Machine-learning estimates, not calculations

tetragonal CdSnAs2(100) covered by tetragonal MgSiAs2(101) by ML-r²SCAN+rVV10 -> separation work 1.13 J m⁻²
tetragonal Sn(101) covered by Mn5Si3-type Y5Si3(10-10) by ML-r²SCAN+rVV10 -> separation work 2.33 J m⁻²
antifluorite Na2Te(110) covered by cubic HoTl(110) by ML-r²SCAN+rVV10 (remark: this method failed a lab check: work of separation) -> separation work 0.9 J m⁻²
orthorhombic Pb3O4(110) covered by orthorhombic BaH2(001) by ML-r²SCAN+rVV10 -> separation work 0.71 J m⁻²
orthorhombic KO(110) covered by bcc Li(100) by ML-r²SCAN+rVV10 (remark: this method failed a lab check: work of separation) -> separation work 0.72 J m⁻²
hexagonal MoS2(0001) covered by cubic TaN(100) by ML-r²SCAN+rVV10 (remark: this method failed a lab check: work of separation) -> separation work 1.1 J m⁻²
cubic GaAs(100) covered by C15 LuIr2(100) by ML-r²SCAN+rVV10 (remark: this method failed a lab check: work of separation) -> separation work 2.78 J m⁻²
fcc Rh(100) covered by α-Ti3SiC2(10-12) by ML-r²SCAN+rVV10 -> separation work 4.33 J m⁻²
P6/mmm AlB2(0001) on P4/nmm NaMgAs(001) by ML-r²SCAN+rVV10 (remark: this method failed a lab check: work of separation) -> separation work 0.69 J m⁻²
hexagonal YCu5(10-10) covered by orthorhombic Pd3B(010) by ML-r²SCAN+rVV10 -> separation work 3.42 J m⁻²
palmierite-type Ba3V2O8(0001) covered by tetragonal LuPO4(110) by ML-r²SCAN+rVV10 -> separation work 0.75 J m⁻²
P-6m2 NbN(10-11) on F-43m CdTe(110) by ML-r²SCAN+rVV10 (remark: this method failed a lab check: work of separation) -> separation work 1.85 J m⁻²